Machine-learning estimates, not calculations

Pm-3m HoRh(110) on F-43m ZnSe(110) was studied in ML-predicted r2SCAN+rVV10 (remark: this method failed a lab check: work of separation), where its separation work equals 1.69 J m-2.
Within ML-predicted r2SCAN+rVV10, a film of Ag(001) on NaCl(110) (remark: this method failed a lab check: a work of adhesion's change between two substrates) is found to have an ideal work of separation (W_sep) of 0.5 J m-2.
TaNi3(001) covered by Pd4S(100) was studied in ML-predicted r2SCAN+rVV10, where its separation work equals 3.96 J m-2.
Within ML-predicted r2SCAN+rVV10, Pm-3m BaNbO3(100) on Pmmn RuB2(110) is found to have a separation work of 2.1 J m-2.
Within ML-predicted r2SCAN+rVV10, Nb5Se4(110) covered by Pb(110) is found to have a separation work of 0.76 J m-2.
Mo3Ge(100) covered by YB2(10-11) was studied in ML-predicted r2SCAN+rVV10, where its separation work equals 3.69 J m-2.
Al(100) covered by ZrW2(110) was studied in ML-predicted r2SCAN+rVV10, where its separation work equals 4.33 J m-2.
P63/mmc Mg(10-10) on Pm-3m VIr3(100) was studied in ML-predicted r2SCAN+rVV10, where its separation work equals 3.75 J m-2.
Within ML-predicted r2SCAN+rVV10, Ta2C(10-10) covered by V3Sb(100) is found to have a separation work of 5.49 J m-2.
a film of Sb(0001) on O-ended PtCoO2(0001) was studied in ML-predicted r2SCAN+rVV10 (remark: this method has passed no lab check, and failed one on pairs that react), where its ideal work of separation (W_sep) equals 1.45 J m-2.
NaCl(100) covered by ZnSiN2(100) was studied in ML-predicted r2SCAN+rVV10, where its separation work equals 0.51 J m-2.
a film of CuZn(110) on corundum-type In2O3(0001) was studied in ML-predicted r2SCAN+rVV10 (remark: this method failed a lab check: a work of adhesion's change between two substrates), where its ideal work of separation (W_sep) equals 1.56 J m-2.
MgAl2Se4(0001) covered by Ag3AsS3(11-20) was studied in ML-predicted r2SCAN+rVV10, where its separation work equals 0.25 J m-2.
Sn(100) covered by VH2(110) was studied in ML-predicted r2SCAN+rVV10, where its separation work equals 1.5 J m-2.
Within ML-predicted r2SCAN+rVV10, Sr(111) on Ti-ended PbTiO3(100) (tetragonal perovskite structure) (remark: this method failed a lab check: a work of adhesion's change between two substrates) is found to have an ideal work of separation (W_sep) of 2.31 J m-2.
TbHg(110) covered by V8N(110) was studied in ML-predicted r2SCAN+rVV10, where its separation work equals 3.13 J m-2.
Within ML-predicted r2SCAN+rVV10, MgGeP2(110) covered by LaCd(100) (remark: this method failed a lab check: work of separation) is found to have a separation work of 2.14 J m-2.
SrGa4(103) covered by Sn(100) was studied in ML-predicted r2SCAN+rVV10, where its separation work equals 1.11 J m-2.
Sc2C(01-11) covered by Nb5B6(010) was studied in ML-predicted r2SCAN+rVV10, where its separation work equals 4.27 J m-2.
hexagonal La(0001) covered by TmTl(111) was studied in ML-predicted r2SCAN+rVV10, where its separation work equals 2.05 J m-2.
Within ML-predicted r2SCAN+rVV10, a film of CuAu(101) on ZnF2(100) (remark: this method has passed no lab check, and failed one on pairs that react) is found to have an ideal work of separation (W_sep) of 0.43 J m-2.
MgAu(111) covered by Nb(110) was studied in ML-predicted r2SCAN+rVV10, where its separation work equals 2.92 J m-2.
Within ML-predicted r2SCAN+rVV10, hexagonal NbN(10-10) covered by RhTe(10-11) is found to have a separation work of 1.21 J m-2.
Within ML-predicted r2SCAN+rVV10, CaPtF6(11-20) covered by CaNb2O4(010) is found to have a separation work of 2.97 J m-2.
MgMoN2(0001) covered by MgCu2(100) was studied in ML-predicted r2SCAN+rVV10 (remark: this method failed a lab check: work of separation), where its separation work equals 2.67 J m-2.
Y5Ge3(10-10) covered by TaB2(10-11) was studied in ML-predicted r2SCAN+rVV10, where its separation work equals 3.07 J m-2.
Pd3Sn(100) covered by Ir(110) was studied in ML-predicted r2SCAN+rVV10, where its separation work equals 4.11 J m-2.
Ti(10-11) covered by Th(111) was studied in ML-predicted r2SCAN+rVV10, where its separation work equals 2.88 J m-2.
Pm-3m KTaO3(110) on P-43m Cu3TaSe4(110) was studied in ML-predicted r2SCAN+rVV10, where its separation work equals 0.92 J m-2.
Within ML-predicted r2SCAN+rVV10, Ag2BaGeS4(001) covered by PbSe(100) is found to have a separation work of 0.39 J m-2.
BaCu2S2(100) covered by rhombohedral InSe(0001) was studied in ML-predicted r2SCAN+rVV10, where its separation work equals 0.53 J m-2.
NaBr(100) covered by MoB2(10-11) was studied in ML-predicted r2SCAN+rVV10 (remark: this method failed a lab check: work of separation), where its separation work equals 0.68 J m-2.